CaAu(SeO3)2 (C2/m) by ML-r²SCAN => estimated band-gap energy 1.19 eV